Surrogate-model predictions for real and hypothetical materials (not calculations):

Formula & Space group & Case & Theory & Remark & Result \\
\hline
Fe-N glass (23 at.% N, balance Fe) & - & - & ML-r2SCAN & a learned potential made the glass & average coordination number Z 11.3 \\
La2TiRh3As4 & P-4m2 & - & ML-r2SCAN & - & net spin moment 0.001 μB/atom \\
Ca2Ti2O5Br2 & I4/mmm & - & ML-r2SCAN & - & Frohlich constant for electrons 3.9 \\
trigonal calcium titanium tungsten selenide (CaTiWSe$_{6}$) & P$\bar{3}$1c & - & ML-r2SCAN shifted to the HSE06 gap & - & refractive index at 589 nm for light polarized along c 3.29 \\
Ce7Be3Zn7CoAu7 & P-6m2 & - & ML-r2SCAN & - & CIELAB lightness L* 80.9 \\
junction between AlGaN (18.75% Al) and InAlN (37.5% In) on a (0001) AlN substrate & - & - & ML-HSE06 + SOC & - & predicted energy gap of In$_{0.375}$Al$_{0.625}$N 2.54 eV \\
triclinic potassium sodium lithium phosphide (KNaLiP$_{7}$) & P$\bar{1}$ & - & ML-r2SCAN & - & stiffness matrix element C$_{13}$ 12 GPa \\
Zn2Ti & P-3m1 & - & ML-r2SCAN & - & rms Fermi velocity ⟨v_F²⟩^(1/2) 4.55 ×10⁵ m/s \\
tetragonal thorium cobalt nitride (Th$_{2}$CoN$_{2}$) & I4/mmm & - & ML-r2SCAN & - & net magnetization 0.060 T \\
orthorhombic Sr-Al-In compound Sr$_{2}$Al$_{2}$In & Immm & - & ML-r2SCAN & - & DOS at E$_{F}$ 0.446 per eV per atom \\
tetragonal LaSCl & P4/nmm & - & ML-r2SCAN+rVV10 and r2SCAN & - & total IR intensity 1130 km/mol \\
Mo2LaCu3O7 & Pmmm & - & ML-r2SCAN & - & absolute spin polarisation at the Fermi level 0.5 % \\
ErPt$_{2}$ contact to GaN(10$\bar{1}$0) & - & - & ML-r2SCAN with HSE06 band edges & this method failed a lab check; 4f levels left out & hole barrier height 1.97 eV \\
monoclinic NaGa(TeO$_{4}$)$_{2}$ & C2/m & - & ML-r2SCAN + SOC & - & linear spin-splitting coefficient of the conduction band 0.0000 eV Å \\
orthorhombic Na$_{2}$Ca$_{6}$Al$_{2}$Sn$_{3}$Po$_{4}$ & Pnma & evaluated at temperature T = 300 K & ML-r2SCAN & - & 90% quantile of the κ$_{L}$-weighted phonon frequency distribution 81 cm^-1 \\
NaNbMo2S6 & P-3 & - & ML-HSE06 & - & predicted direct gap E$_{g}$,dir with spin-orbit coupling included 1.40 eV \\
CaFeMn(P2O7)2 & P1 & - & ML-r2SCAN+U & - & bulk modulus −V(∂P/∂V) 54 GPa \\
hexagonal Cu$_2$Mg$_4$PtRu & #187 & - & ML-r2SCAN & - & ρ × λ (worst axis) 19.8 ×10⁻¹⁶ Ω m² \\
cubic titanium lithium carbide (Ti$_{2}$Li$_{21}$C$_{6}$) & Fm$\bar{3}$m & - & ML-PBEsol & - & volume 12.9 Å³ per atom \\
amorphous Si57B28Mg15 oxide & - & - & ML-r2SCAN+rVV10 & a learned potential made the glass & average bond distance 1.632 Å \\
triclinic rubidium lithium niobium selenide (Rb$_{2}$LiNbSe$_{4}$) & P$\bar{1}$ & - & ML-r2SCAN+rVV10 and r2SCAN & - & polaron binding energy for holes 72 meV \\
orthorhombic Al-V-Ga-Sn compound AlV$_{3}$Ga$_{2}$Sn$_{5}$ & Fmm2 & - & ML-r2SCAN & - & rms Fermi velocity ⟨v_F²⟩^(1/2) 3.38 ×10⁵ m/s \\
rhombohedral CsCd(NO$_{2}$)$_{3}$ & R3 & - & ML-r2SCAN shifted to the HSE06 gap & - & refractive index at a wavelength of 589 nm 1.73 \\
orthorhombic Sr$_{2}$Ca$_{6}$Zr$_{3}$Mn$_{3}$Pd$_{9}$ & Cmcm & - & ML-r2SCAN & - & DOS at E$_{F}$ 0.529 per eV per atom \\